Surrogate-model predictions

{"formula": "P63/mmc Ti2GaN(0001) on C2/c LaNbO4(110)", "xc": "surrogate r²SCAN+rVV10", "remark": "this method failed a lab check: work of separation", "ideal work of separation (W_sep) [J m-2]": 1.2}
{"formula": "Fd-3m Si(111) on R-3c CaCO3(0001)", "xc": "surrogate r²SCAN+rVV10", "ideal work of separation (W_sep) [J m-2]": 1.1}
{"formula": "La(100) (Fm-3m) on Mg2NF(100) (I4_1/amd)", "xc": "surrogate r²SCAN+rVV10", "remark": "this method failed a lab check: work of separation", "ideal work of separation (W_sep) [J m-2]": 1.3}
{"formula": "HfMo2(100) (Fd-3m) on YPt3(100) (Pm-3m)", "xc": "surrogate r²SCAN+rVV10", "ideal work of separation (W_sep) [J m-2]": 5.7}
{"formula": "LaCu2(10-11) (P6/mmm) on MoP(0001) (P-6m2)", "xc": "surrogate r²SCAN+rVV10", "ideal work of separation (W_sep) [J m-2]": 3.3}
{"formula": "P63/mmc Er(10-11) on I4/mmm TaNi2(001)", "xc": "surrogate r²SCAN+rVV10", "ideal work of separation (W_sep) [J m-2]": 3.9}
{"formula": "Mg2PN3(100) (Cmc2_1) on HfO2(11-1) (P2_1/c)", "xc": "surrogate r²SCAN+rVV10", "ideal work of separation (W_sep) [J m-2]": 1.2}
{"formula": "Ba2ZnO3(001) (C2/c) on PdS2(001) (Pbca)", "xc": "surrogate r²SCAN+rVV10", "ideal work of separation (W_sep) [J m-2]": 0.6}
{"formula": "Y4C5(100) (Pbam) on NbGa3(101) (I4/mmm)", "xc": "surrogate r²SCAN+rVV10", "ideal work of separation (W_sep) [J m-2]": 1.7}
{"formula": "CrB(010) (Cmcm) on LaMg2(100) (Fd-3m)", "xc": "surrogate r²SCAN+rVV10", "ideal work of separation (W_sep) [J m-2]": 2.6}
{"formula": "R-3c InBO3(10-14) on P2/c ScNbO4(010)", "xc": "surrogate r²SCAN+rVV10", "ideal work of separation (W_sep) [J m-2]": 1}
{"formula": "NbPd3(112) (I4/mmm) on IrF3(0001) (R-3c)", "xc": "surrogate r²SCAN+rVV10", "remark": "this method failed a lab check: work of separation", "ideal work of separation (W_sep) [J m-2]": 2.9}
{"formula": "TaB(111) (Cmcm) on Co2Si(101) (Pnma)", "xc": "surrogate r²SCAN+rVV10", "ideal work of separation (W_sep) [J m-2]": 5.4}
{"formula": "Fm-3m ThP(100) on Cmc21 Sr2Nb2O7(010)", "xc": "surrogate r²SCAN+rVV10", "remark": "this method failed a lab check: work of separation", "ideal work of separation (W_sep) [J m-2]": 1.2}
{"formula": "Pnma Co2Si(100) on Cmcm FeAl6(111)", "xc": "surrogate r²SCAN+rVV10", "ideal work of separation (W_sep) [J m-2]": 4.5}
{"formula": "SnTe(110) (Fm-3m) on RbO(011) (Immm)", "xc": "surrogate r²SCAN+rVV10", "ideal work of separation (W_sep) [J m-2]": 0.4}
{"formula": "ThTe(110) (Pm-3m) on Co2FeAl(100) (Fm-3m)", "xc": "surrogate r²SCAN+rVV10", "ideal work of separation (W_sep) [J m-2]": 3.4}
{"formula": "Pt2Si3(0001) (P6_3/mmc) on Rh2P(111) (Fm-3m)", "xc": "surrogate r²SCAN+rVV10", "ideal work of separation (W_sep) [J m-2]": 3.6}
{"formula": "ThIr5(0001) (P6/mmm) on NbRh3(100) (Pm-3m)", "xc": "surrogate r²SCAN+rVV10", "ideal work of separation (W_sep) [J m-2]": 5.7}
{"formula": "LiAlSi(110) (F-43m) on NaYS2(10-14) (R-3m)", "xc": "surrogate r²SCAN+rVV10", "ideal work of separation (W_sep) [J m-2]": 0.7}
{"formula": "Co2MnAl(100) (Fm-3m) on Cu2CdSnTe4(001) (I-42m)", "xc": "surrogate r²SCAN+rVV10", "remark": "this method failed a lab check: work of separation", "ideal work of separation (W_sep) [J m-2]": 2}
{"formula": "F-43m GaSb(110) on Fd-3m Ca2Ta2O7(110)", "xc": "surrogate r²SCAN+rVV10", "ideal work of separation (W_sep) [J m-2]": 0.4}
{"formula": "I4/mmm NbPd3(001) on R-3m KSmS2(10-11)", "xc": "surrogate r²SCAN+rVV10", "remark": "this method failed a lab check: work of separation", "ideal work of separation (W_sep) [J m-2]": 1.3}
{"formula": "P6/mmm YSi2(10-11) on I41/amd HfSiO4(101)", "xc": "surrogate r²SCAN+rVV10", "remark": "this method failed a lab check: work of separation", "ideal work of separation (W_sep) [J m-2]": 1.1}